# Approximate values from a learned model for materials that may not exist (not calculations)

Crystal	Space group	Case	Method	Remark	Result
orthorhombic Cd1 P1 Ra1 Se2 Sm1	Pnma, orthorhombic	at 300 kelvin	ML-r2SCAN+rVV10	-	isotopically pure κph 1.87 W m⁻¹ K⁻¹
Hf₀.₄₆Y₀.₄₂Zr₀.₁₂O₁.₇₉ glass	-	-	ML-r2SCAN+rVV10	a learned potential made the glass	ΔEf -3.77 eV/atom
In₉S₂₃Te₆₈ glass	-	-	ML-r2SCAN with HSE06's shift	a learned potential made the glass; this method failed a lab check	estimated Tauc gap energy ET 0.59 eV
weberite-type Ag₂CoGaF₇	-	-	ML-HSE06	-	estimated electronic band gap 3.08 eV
orthorhombic Ag1 Bi1 Co2 F8	Cmmm, orthorhombic	-	ML-r2SCAN+U and HSE06	-	electronic dielectric constant 2.58
As₂₇Ge₁₃Si₆₀ glass	-	-	an ML model of a learned potential	-	ρ 4.02 g/cm^3
glassy B₂₅Co₆₁Nb₁₄	-	-	ML-r²SCAN	a learned potential made the glass	ρ 8.29 g/cm^3
Ba6CaZr(BO3)6	R-3	Ba vacancy	ML-DD-RSH-CAM	further charges may be stable	(0/−) thermodynamic transition level above the valence band edge 2.24 eV
Sn₀.₄₄Ge₀.₂₈Zn₀.₂₈O₁.₇₂ glass	-	-	ML-r2SCAN+rVV10	a learned potential made the glass	ΔEf -1.70 eV/atom
orthorhombic Cr1 Gd1 S3 (001) surface	Pnma, orthorhombic	-	ML-r2SCAN+rVV10	-	ionisation energy 5.68 eV
tetragonal As1 Bi4 Sc5	I4/mmm, tetragonal	-	ML-r2SCAN+rVV10	-	incompressibility 67 GPa
β-Al₁.₅In₀.₂₅Ga₀.₂₅O₃/β-AlGaO₃ heterostructure, coherently strained to (2̄01)-oriented β-AlIn₀.₂₅Ga₀.₇₅O₃	-	-	an ML model of a dielectric-dependent hybrid + spin-orbit coupling	this method failed a lab check	valence band offset (β-Al₁.₅In₀.₂₅Ga₀.₂₅O₃ relative to β-AlGaO₃) 0.03 eV